CGa2Ti6(113) slab [P4/mmm, tetragonal]; an ML model of the study of adsorption in HSE06+D4 (starting from r2SCAN's structures); H adsorption energy (HSE06+D4): -1.46 eV
Mn3CoSn2O10 [Cm], (001) surface; an ML model of the study of adsorption in HSE06+D4 (starting from r2SCAN's structures); ΔE_ads(OH) at the HSE06-D4 level: 0.83 eV
B4CrMg(001) slab [Immm, orthorhombic]; an ML model of the study of adsorption in HSE06+D4 (starting from r2SCAN's structures); ΔE_ads(CO) at the HSE06-D4 level: -2.19 eV
BaSnO3 [Pnma], (101) surface; ML-r²SCAN; r2SCAN E_ad(H2O): -0.94 eV
CdIn2Te4(103) slab [I-4, tetragonal]; ML-RPBE; energy of adsorption of CO (GGA-RPBE): -0.13 eV
Al2Be3Co2Ta(111) slab [P4/mmm, tetragonal]; ML-RPBE; RPBE-calculated carbon adsorption energy ΔE_C*: 1.42 eV
BiCo4Mg2Sb(013) slab [Immm, orthorhombic]; ML-r²SCAN; r²SCAN adsorption energy of C: 1.93 eV
Au5Bi4Cu(130) slab [I4, tetragonal]; ML-RPBE; RPBE-calculated nitrogen adsorption energy ΔE_N*: 1.65 eV
CrIr7(21-31) slab [R-3c, rhombohedral]; an ML model of the study of adsorption in HSE06+D4 (starting from r2SCAN's structures); ΔE_ads(OH) at the HSE06-D4 level: -0.30 eV
Au4CaLa3(101) slab [I4/mmm, tetragonal]; ML-RPBE; RPBE-calculated oxygen adsorption energy ΔE_O*: -2.11 eV
MnAl3Ge4 [P21/m], (001) surface; an ML model of the study of adsorption in HSE06 (starting from r2SCAN+rVV10's structures); adsorption energy E_ads of CO calculated with the HSE06 hybrid functional: -0.63 eV
C2SiV4(11-24) slab [P6_3/mmc, hexagonal]; ML-RPBE; RPBE-calculated oxygen adsorption energy ΔE_O*: -1.94 eV
Al6In5(110) slab [C2/m, monoclinic]; ML-RPBE; RPBE-calculated carbon adsorption energy ΔE_C*: 3.09 eV
Y2ZnSnGe [Pmmn], (001) surface; ML-RPBE; RPBE-calculated hydrogen adsorption energy ΔE_H*: 0.16 eV
HfReSi(11-20) slab [P-62m, hexagonal]; ML-RPBE; RPBE-calculated hydrogen adsorption energy ΔE_H*: -1.03 eV
Ba2GaNbO6(110) slab [Fm-3m, cubic]; ML-RPBE; RPBE-calculated oxygen adsorption energy ΔE_O*: 1.95 eV
HfZr3Ga2 [Fmm2], (110) surface; ML-r²SCAN; r²SCAN adsorption energy of N: -2.85 eV
Ge2Pd5Sc(001) slab [I4/mmm, tetragonal]; ML-RPBE; RPBE-calculated hydrogen adsorption energy ΔE_H*: 0.05 eV
Dy4GaNi3(001) slab [Pmm2, orthorhombic]; an ML model of the study of adsorption in HSE06 (starting from r2SCAN+rVV10's structures); adsorption energy E_ads of CH3 calculated with the HSE06 hybrid functional: 0.26 eV
Ge2Ni2YZr(0001) slab [P-3m1, trigonal]; ML-RPBE; RPBE-calculated nitrogen adsorption energy ΔE_N*: -1.08 eV
Pd5Te2(100) slab [C2/c, monoclinic]; an ML model of the study of adsorption in HSE06 (starting from r2SCAN's structures); DFT-HSE06 adsorption energy of atomic sulfur: -0.23 eV
N2TaZr(110) slab [P4/mmm, tetragonal]; ML-RPBE; RPBE-calculated sulfur adsorption energy ΔE_S*: -1.84 eV
Cu2P2Pr(112) slab [P4/nmm, tetragonal]; ML-RPBE; RPBE-calculated hydrogen adsorption energy ΔE_H*: -0.23 eV
BHf9Ti4(10-10) slab [P6_3/mmc, hexagonal]; ML-RPBE; RPBE-calculated nitrogen adsorption energy ΔE_N*: -3.26 eV